Machine-learning estimates, not calculations

At the surrogate r2SCAN+rVV10 level, P4/mmm MnIr(112) on P42/nmc Nb4O5(100) shows a work of separation per unit area of 3.63 J/m^2.

At the surrogate r2SCAN+rVV10 level, VH₂(110) with a WC(10-10) overlayer shows a work of separation per unit area of 4.36 J/m^2.

At the surrogate r2SCAN+rVV10 level, KDyS₂(0001) with a ScVO₄(100) overlayer shows a work of separation per unit area of 0.33 J/m^2.

According to surrogate r2SCAN+rVV10, ScNiSb(110) with an AlP(110) overlayer has a work of separation per unit area of 1.49 J/m^2.